Crystal, Space group, Functional, Longitudinal sound speed [km/s]
triclinic Tl₂Fe₂Te₃S, No. 2, ML-r2SCAN+rVV10, 2.2